Zn2P2O7 (dizinc pyrophosphate) [No. 5]
functional: ML-r2SCAN
density of states effective mass for electrons: 0.46 m₀

CaAcOsO6 [No. 149]
functional: ML-r2SCAN
μ_0M: 0.090 T

ThO2(110)/rhombohedral BaTiO3(11-20) heterojunction
functional: ML-r2SCAN+rVV10 with HSE06 band edges
conduction-band offset (film minus the substrate): 2.52 eV

Cd9Ga4Te11 [No. 6]
functional: ML-r2SCAN+rVV10
volume per atom: 32.3 Å³/atom